A fitted model's guesses for real and hypothetical materials.

compound, symmetry, theory, result
double perovskite HoBa2SbO6, -, ML-r²SCAN shifted to the HSE06 gap, Abbe number 48
Mo8VNb7Mn24P40, P-1, ML-r²SCAN+rVV10, interband ε_2 at 0.75 eV 37
Ge3V2O11, C2/c, ML-r²SCAN+U, theoretical density 3.5 g cm⁻³
InPdZr, P-62m, ML-r2SCAN, "resistivity × MFP, worst axis 176 ×10⁻¹⁶ Ω m²"